Surrogate-model predictions

c-BAs, Nb$_{B}$-Cl$_{As}$ complex; ML-HSE06 (remark: shallow levels aren't counted); transition level above valence band (+2/+1): 0.71 eV
β-Ga2O3 [C2/m], C on O's site next to a vacancy of Ga; ML-estimated HSE06; binding energy (positive if they attract) (C_O(+4) + v_Ga(0) → C_O–v_Ga(+4)): 7.1 eV
ordered Hf$_{0.5}$Zr$_{0.5}$O$_{2}$ [#7], Zn$_{Hf}$-Al$_{Zr}$ complex, alloy in an ordered configuration; surrogate HSE06; binding energy (positive if they attract) (Al_Zr(0) + Zn_Hf(+1) → Al_Zr–Zn_Hf(+1)): 1.11 eV
diamond cubic Si [Fd-3m], F on Si's site next to interstitial Mn; surrogate HSE06; binding energy (positive if they attract) (F_Si(0) + Mn_i(+1) → F_Si–Mn_i(+1)): 2.04 eV